Surrogate-model predictions

Compound	Method	Work of separation [J/m²]
trinickel phosphide (101) (I-4) deposited on hafnium(0001) (P6_3/mmc)	ML-estimated r²SCAN+rVV10	4.7